ML estimates (not first-principles results):

ML-DFT-r2SCAN gives CaBeInPN4 (#78) an electronic permittivity by r2SCAN of 5.12.
ML-r2SCAN and HSE06 predicts that Ca3MnO3 (R-3) has an electronic permittivity of 4.57.
ML-DFT-HSE06 gives Ba2(CN2)F2 (#164) an electronic permittivity of 2.60.
ML-DFT-r2SCAN gives BaInAsO (P63mc) an electronic permittivity of 7.29.
ML-DFT-r2SCAN predicts that AlSiCN (#29) has an electronic permittivity of 5.31.
ML-DFT-r2SCAN gives Sc2InN3 (P-3m1) an electronic permittivity of 8.6.
ML-r2SCANh predicts that LiCdBSe3 (P-1) has an electronic permittivity of 4.88.
ML-DFT-HSE06 gives BaRuTaO6 (P312) an electronic permittivity of 4.40.